an ML model of a dielectric-dependent hybrid + SOC gives the SrTiO₃/PbSnO₃ heterojunction, coherently strained to (001)-oriented PbHfO₃ (remark: this method failed a lab check) a conduction-band offset (PbSnO₃ minus SrTiO₃) of 0.00 eV. ML-r2SCAN meta-GGA predicts that a (010) slab of Ti₄YN₅ [Immm, No. 71] has an E_vac − E_F of 2.26 eV. ML-r2SCAN meta-GGA gives a (110) slab of HgCs₂H₄ [Fddd, No. 70] a specific surface energy of 0.12 J/m^2. ML-r²SCAN+rVV10 with HSE06 band edges predicts that P-1 HfZrO4(101) [baddeleyite (-101)] on Fd-3m Si(100), fit 3 has a valence-band offset (HfZrO₄ minus Si) of -3.71 eV. ML-DFT (PBEsol) predicts that Y5Sn3 [P63/mcm] has a modulus of elasticity in shear of 46.3 GPa. ML-r²SCAN+rVV10 gives glassy titanium yttrium oxide (Y/(Ti+Y) = 0.28) (remark: a learned potential made the glass) a density ρ of 4.36 g/cm3. ML-r²SCAN+rVV10 predicts that amorphous Hf74Lu18Zr8 oxynitride with 7% N (remark: a learned potential made the glass) has a density ρ of 9.23 g/cm3. ML-r2SCAN meta-GGA gives LaPtP3 [Cmcm] a formation energy of -1.02 eV atom⁻¹. ML-r2SCAN meta-GGA predicts that Zn₄Mo [I4/m, No. 87] has a modulus of elasticity in shear of 65 GPa. ML-r²SCAN+rVV10 predicts that a (120) slab of HgAg₂GeS₄ [Pmn2₁, No. 31] has a specific surface energy of 0.35 J/m^2. ML-r²SCAN+rVV10 gives glassy Ge-In (11 at.% In, balance Ge) (remark: a learned potential made the glass) an energy of formation from the elements of 0.17 eV atom⁻¹. ML-DD-RSH-CAM gives a vacancy on the N sublattice in Ba₂SCN₂ [R3̄m, No. 166] (remark: further charges may be stable) an ε(+/0) − E_v of 4.22 eV. ML-r2SCAN meta-GGA gives melt-quenched amorphous Fe-B-Al (11 at.% B and 10 at.% Al, balance Fe) (remark: a learned potential made the glass; the modulus is about 15% above a fully relaxed glass's) an elastic modulus (E) of 151 GPa. ML-r²SCAN with HSE06 band edges predicts that YRh₂ in contact with F-terminated diamond(111) (remark: this method failed a lab check) has a φ_Bn of 0.58 eV. ML-RPBE gives the (20-1) surface of Zr2Pd2Sb3 [C2/m] a N adsorption energy (RPBE) of -0.19 eV. ML-r²SCAN+D3 gives amorphous Ge45Sb12S43 (remark: a learned potential made the glass) a predicted electronic gap not counting tail states of 1.38 eV.